Surrogate-model predictions

[ML-HSE06] β-Si3N4 [P63/m], Y occupying one Si site immediately neighbouring a single Cd atom replacing Si: complex binding energy for total charge -1 = 0.51 eV
[estimated HSE06] HfSiO4 [I41/amd], Be on Si's site next to a vacancy of Si (remark: shallow levels aren't counted): transition level above valence band (+1/0) = 0.55 eV
[ML-predicted HSE06] 4H-SiC, Mg_Si-Si_C complex: binding energy of the pair in charge state +5 = 3.01 eV
[ML-estimated HSE06] monoclinic HfO2 [P21/c], N_i defect as a nearest neighbour of Na substituting for Hf (remark: shallow levels aren't counted): ε(+3/+2) − E_V = 0.24 eV
[ML-estimated HSE06] wurtzite GaN, first-neighbour pair formed by Cd substituting for Ga and the Na_Ga substitutional defect (remark: shallow levels aren't counted): transition level below conduction band (+1/0) = 3.1 eV
[ML-estimated HSE06] α-Al2O3, Fe on Al's site next to Ga on O's site (remark: shallow levels aren't counted): position of the 0/-1 level above the VBM = 4.32 eV
[ML-estimated HSE06] cubic diamond (C), substitutional vanadium impurity paired with a substitutional beryllium impurity (remark: shallow levels aren't counted): acceptor ionization energy (-/0) = 2.16 eV
[ML-HSE06] rhombohedral LaAlO3, Be on La's site next to Lu on La's site (remark: shallow levels aren't counted): -1/-3 level, VBM-referenced = 5.17 eV
[estimated HSE06] baddeleyite (ZrO2), vacant O site and one Te atom in place of a host O atom on neighbouring sites: binding energy of the complex formed via Te_O(+6) + v_O(+2) → Te_O–v_O(+8) = -1.09 eV
[ML-estimated HSE06] wurtzite ZnO [P63mc], C_Zn-Mg_Zn pair (remark: shallow levels aren't counted): ε(+2/0) − E_V = 2.24 eV
[ML-r2SCAN] rutile TiO2, F interstitial [+1]: migration barrier = 1.5 eV
[ML-estimated HSE06] fluorite CeO2, nearest-neighbour configuration of Si at a site normally held by Ce and F at an interstitial site (remark: shallow levels aren't counted): +2/+1 thermodynamic level (from VBM) = 0.27 eV
[ML-estimated HSE06] crystalline InGaZnO4, with Ga and Zn ordered in rows, nearest-neighbour configuration of Ta on the In sublattice and an interstitial Ga atom (remark: shallow levels aren't counted): ε(+5/+3) above the valence band maximum = 2 eV
[surrogate HSE06] α-quartz GeO2 [P3121], Mg_Ge-Ta_Ge complex: energy released by the reaction Mg_Ge(-1) + Ta_Ge(+1) → Mg_Ge–Ta_Ge(0) = 1.33 eV
[surrogate HSE06] Si2N2O [Cmc21], one S atom in place of a host O atom in the first coordination shell of an extra C atom between lattice sites (remark: shallow levels aren't counted): ε(+1/0) referenced to the valence band edge = 2.26 eV
[estimated HSE06] hexagonal La2O3, first-neighbour pair formed by C substituting for La and interstitial Co (remark: shallow levels aren't counted): transition level above valence band (+4/+3) = 1.55 eV